ML-r2SCAN shifted to the HSE06 gap gives monoclinic ZnC2O5 (C2/c) a direct absorption at 589 nm of 0.0 per μm. ML-r2SCAN+U shifted to the HSE06 gap gives rhombohedral Ca3Mn2O8 (R-3m) a direct absorption at 589 nm of 0.0 per μm. ML-r2SCAN shifted to the HSE06 gap gives Ag4AlF7 (C2/m) a direct absorption at 589 nm of 0.0 per μm. ML-r2SCAN shifted to the HSE06 gap predicts that orthorhombic BaLaGaO4 (Pnma) has a direct absorption at 589 nm of 0.0 per μm. ML-r2SCAN+rVV10 shifted to the HSE06 gap predicts that ScSb3Te6 (P21/c) has a direct absorption at 589 nm of 54.9 per μm. ML-r2SCAN shifted to the HSE06 gap predicts that monoclinic Sr3CuPbO6 (C2/c) has a direct absorption at 589 nm of 0.0 per μm. ML-r2SCAN+rVV10 shifted to the HSE06 gap gives monoclinic CsY(SeO3)Cl2 (P2_1/c) a direct absorption at 589 nm of 0.0 per μm. ML-r2SCAN+rVV10 shifted to the HSE06 gap predicts that orthorhombic ZrTa2O7 (Pnma) has a direct absorption at 589 nm of 0.0 per μm.